These calculated values have been blurred a little, so none is exact

Calculations on antisite Si on the C sublattice neighboring a substitutional vanadium impurity at the Si site in 4H-silicon carbide in P6₃mc with approximate hybrid DFT (HSE06) yield a binding energy (positive if they attract) (Si_C(0) + vanadium_Si(+1) → Si_C–vanadium_Si(+1)) of 0.85 eV. With approximate HSE06, we obtain for the Ta_Hf-H_i pair in polar orthorhombic HfO2 in Pca21 a binding energy with pair and constituents neutral of 2.52 eV.